All results below come from a machine-learned surrogate that estimates what the named method would give; none is a calculation or measurement. Some random noise has been added.

Q: What is the ML-DFT-r2SCAN solute segregation energy (energy with the dopant at its preferred interface site less that with it in the semiconductor) for the Zr5Ge3 (Mn5Si3 type)/Si(001) interface with a single O interstitial (remark: an idealized interface)? A: about -0.7 eV.
Density functional theory with ML-r²SCAN+rVV10 puts the film-substrate work of separation (including relaxation, with the impurity remaining on the surface where it is more stable) for Ir(001) on TiO2(100) (rutile type) with 4.9e14 atoms/cm² of N where the two meet (remark: this method failed a lab check: a work of adhesion's change between two substrates) at 1.00 J/m^2.
Question: For the O-Sb pair (O_Si–Sb_Si) in zinc-blende SiGe (an ordered alloy), what is the pairing energy (energy cost of separating the pair) for neutral pair from neutral constituents in ML-DFT-HSE06? Answer: 0.6 eV.
System: Ge on Zn's site next to Li on Zn's site in ZnTe (F-43m); functional: ML-DFT-HSE06; binding energy (positive if they attract) (between neutral defects): 1.9 eV.
Next is an interface holding 0.89 ML of Cl between Fe(110) and Co-ended FeSi-structured CoSi(111) (remark: not checked against measurements), where ML-DFT-r2SCAN puts the film-substrate work of separation (including relaxation, with the impurity remaining on the surface where it is more stable) at 0.4 J/m^2.
For NbIr (relaxed from COD 2310164) on Si(110) with an extra C atom between lattice sites at the interface (remark: an idealized interface), the segregation energy per dopant atom expected from ML-DFT-r2SCAN is -3.5 eV.
The ML-DFT-r2SCAN functional places the interfacial work of separation for Al(111) on C49-structured HfSi2(101) with Mn at 10.7 atoms per nm² between them (remark: not checked against measurements) at about 4.38 J/m^2.
